Zr₂Y₅Rh (Amm2), (011) slab; ML-DFT-r2SCAN; surface energy per unit area: 1.14 J/m²
TlHgSe (C2/m), (201̄) slab, from the bulk band edges; ML-DFT-HSE06; ionization potential (IP): 4.44 eV
C₆H₁₁N₃O₆ (P1̄); ML-r2SCAN+rVV10; formation enthalpy: -0.59 eV/atom
Mg in Pt at 650 K; ML-DFT-r2SCAN; grain boundary segregation free energy: 0.04 eV
a-(Ga₂O₃)₀.₃₇(HfO₂)₀.₆₃; ML-r2SCAN+rVV10 (remark: a learned potential made the glass); mass per unit volume: 7.33 g/cm^3
ZnTaMo₂B₄ (Amm2); ML-DFT-r2SCAN; bulk elastic modulus: 278 GPa
YAgF4 (Cmmm); ML-DFT-r2SCAN; formation enthalpy: -3.25 eV/atom
GdY₃Ta₂As₂O₁₆ (C222); ML-DFT-r2SCAN; electron band mass: 1.27 m0
MgIn₂SiAs₄ (Pmn2₁), (010) slab; ML-DFT-r2SCAN; ionization potential (IP): 5.23 eV
Ca₃Sc₄O₉ (R3), Pm replacing Ca (PmCa), defect formation energy minimized over growth conditions; ML-r2SCAN with HSE06 band edges (remark: further charges may be stable); formation energy with the Fermi level at midgap: -1.39 eV
ScPdZn3 (Pm-3m); ML-DFT-r2SCAN; electron-phonon resistivity at 300 K: 27.1 uOhm cm
Mg₃SnGe₂As₂P₄ (P1̄); ML-r2SCAN+rVV10; average lattice thermal conductivity κL at 300 K without isotope scattering (Boltzmann transport equation, r2SCAN): 9.5 W/(m·K)
CaCo₂B₂ (I4/mmm), (103) slab; ML-DFT-r2SCAN; ΔE_H* (r2SCAN): -0.92 eV
Ti₃Zn₂O₈ (C2/m); ML-r2SCAN and HSE06; total (electronic + ionic) dielectric constant: 58.8
a-Ge₃₂As₁₂Te₅₆; ML-r2SCAN+D3 (remark: a learned potential made the glass); ΔE_form: 0.07 eV/atom
NaIr₂Ga₄ (Pnma), (102) slab; ML-DFT-r2SCAN; surface energy per unit area: 1.00 J/m²